At the ML-r2SCAN with HSE06 band edges level, a substitutional Ti impurity at the Ta site in Sr₂CoTaO₆ [Fm3̄m] (Δμ at the growth limit of lowest defect ΔHf) (remark: further charges may be stable) shows a formation energy with Fermi level in mid gap of 0.09 eV.
At the ML-r2SCAN+rVV10 level, the cobalt(101̄0) [P6₃/mmc]/rhodium(100) [Fm3̄m] interface (remark: this method failed a lab check) shows a work of separation of 4.89 J/m².
At the ML-r2SCAN level, Li₂Mg₂Si₂O₇ [P6₁22] shows a hole mass of 5.8 m_e.
At the ML-r2SCAN+rVV10 with HSE06 band edges level, a substitutional N impurity at the Se site in Si₂Se₃S [Cm] (remark: further charges may be stable) shows a transition level above valence band (0/-1) of 1.14 eV.
At the ML-r2SCAN with HSE06's shift level, amorphous Al86P14 oxide (remark: a learned potential made the glass; this method failed a lab check) shows an estimated Tauc gap of 5.98 eV.
At the ML-r2SCAN level, amorphous Al72Ti28 oxide (remark: a learned potential made the glass) shows a static dielectric constant of 13.0.
At the ML-HSE06 level, amorphous gallium-silicon-selenium-sulfur (8 at.% Ga, 20 at.% Si, 57 at.% Se and 15 at.% S) (remark: a learned potential made the glass) shows an estimated gap without tail states of 2.57 eV.
According to ML-r2SCAN, amorphous In67Sn23Ga10 oxide (remark: a learned potential made the glass) has a static dielectric constant of 15.5.
According to ML-r2SCAN+rVV10, Pt3Sb4Se2 [P31m] has an estimated band gap of 0.00 eV.
At the ML-r2SCAN and r2SCAN+rVV10 level, Ba₃LaYSe₆ [R3̄c] shows an electronic permittivity of 5.75.
According to ML-r2SCAN, amorphous B63Si26La11 oxide (remark: a learned potential made the glass) has a static dielectric constant of 5.60.
According to ML-r2SCAN+rVV10, the zirconium nitride (100) [Fm3̄m]/RbDyO₂(101̄4) [R3̄m] interface, lattice match 4 (remark: this method failed a lab check) has a work of separation of 0.86 J/m².
At the ML-r2SCAN level, a neutral Sb vacancy in Na2GaSi2SbPd4 [C2/m] (Sb-rich) shows a formation energy of 1.59 eV.
According to ML-r2SCAN with HSE06's shift, a-Si₁₅.₃Na₁₃.₆B₁₃.₆O₅₇.₆ (remark: a learned potential made the glass; this method failed a lab check) has an estimated Tauc gap of 6.36 eV.
According to ML-r2SCAN+rVV10, the holmium(0001) [P6₃/mmc]/barium sulfide (100) [Fm3̄m] interface (remark: this method failed a lab check) has a work of separation of 0.94 J/m².
At the ML-HSE06 level, Pt₆ZnSb [Fm3̄m] shows an estimated band gap of 0.00 eV.